Surrogate-model predictions.

orthorhombic barium yttrium copper sulfide BaYCuS$_3$ (#63); ML-r2SCAN+SOC; SOC-corrected r2SCAN band gap: 1.43 eV